Estimates for ideal, clean interfaces

crystal, functional, remark, result
PtGe2(010)/B13C2(0001), ML-predicted r2SCAN+rVV10, -, ideal work of separation (W_sep) 2.42 J/m²
R-3m PdCoO2(01-12) on C2/c CaAl4O7(100), ML-predicted r2SCAN+rVV10, this method failed a lab check: work of separation, ideal work of separation (W_sep) 0.8 J/m²
BaNb4O6(100)/HfW2(100), ML-predicted r2SCAN+rVV10, -, ideal work of separation (W_sep) 3.63 J/m²
HoTl(110)/SrCaGe(001), ML-predicted r2SCAN+rVV10, this method failed a lab check: work of separation, ideal work of separation (W_sep) 1.26 J/m²
Ge(111)/PdSe(100), ML-predicted r2SCAN+rVV10, -, ideal work of separation (W_sep) 1.72 J/m²
ThNi2(0001)/BiSe2(10-1), ML-predicted r2SCAN+rVV10, this method failed a lab check: work of separation, ideal work of separation (W_sep) 2.64 J/m²
Cu2WS4(001)/cubic ZnS(100), ML-predicted r2SCAN+rVV10, -, ideal work of separation (W_sep) 0.42 J/m²
I4/mmm BaO2(001) on I4/mmm Bi2O2Se(101), ML-predicted r2SCAN+rVV10, -, ideal work of separation (W_sep) 0.43 J/m²
TaB2(10-11)/ScAl3C3(0001), ML-predicted r2SCAN+rVV10, this method failed a lab check: work of separation, ideal work of separation (W_sep) 1.6 J/m²
Nb5N6(0001)/Mg3Sb2(0001), ML-predicted r2SCAN+rVV10, this method failed a lab check: work of separation, ideal work of separation (W_sep) 2.03 J/m²
Im-3m K(100) on Cmcm TiSi2(010), ML-predicted r2SCAN+rVV10, -, ideal work of separation (W_sep) 1.02 J/m²
P4/nmm ThOSe(001) on I-42m Cu2HgSiTe4(001), ML-predicted r2SCAN+rVV10, -, ideal work of separation (W_sep) 0.32 J/m²
Cu2CdGeSe4(001)/RbN3(112), ML-predicted r2SCAN+rVV10, -, ideal work of separation (W_sep) 0.43 J/m²
Cmcm CaAg(001) on Imma SiB3(110), ML-predicted r2SCAN+rVV10, this method failed a lab check: work of separation, ideal work of separation (W_sep) 2.28 J/m²
LaYO3(110)/InP(110), ML-predicted r2SCAN+rVV10, -, ideal work of separation (W_sep) 0.9 J/m²
PbS(100)/NaTlO2(10-14), ML-predicted r2SCAN+rVV10, -, ideal work of separation (W_sep) 0.54 J/m²
LaH2(111)/InP(110), ML-predicted r2SCAN+rVV10, this method failed a lab check: work of separation, ideal work of separation (W_sep) 1.45 J/m²
CuScO2(11-20)/NaCl(100), ML-predicted r2SCAN+rVV10, -, ideal work of separation (W_sep) 0.68 J/m²
P63/mmc Cr2AlC(0001) on F-43m BN(110), ML-predicted r2SCAN+rVV10, this method failed a lab check: work of separation, ideal work of separation (W_sep) 3.5 J/m²
Cmcm ZrGe2(021) on P42/mnm ZnF2(100), ML-predicted r2SCAN+rVV10, this method failed a lab check: work of separation, ideal work of separation (W_sep) 0.64 J/m²
Pd2Si(0001)/MoC(11-20), ML-predicted r2SCAN+rVV10, -, ideal work of separation (W_sep) 3.46 J/m²
Pm-3m YPt3(110) on I4/mmm TiAl3(112), ML-predicted r2SCAN+rVV10, -, ideal work of separation (W_sep) 4.61 J/m²
TaB(101) (CrB type) covered by Ag(001), ML-predicted r2SCAN+rVV10, "this method has passed no lab check, and failed one on pairs that react", separation work 2.33 J/m²
YGe3(010)/LaRh2(110), ML-predicted r2SCAN+rVV10, -, ideal work of separation (W_sep) 3.61 J/m²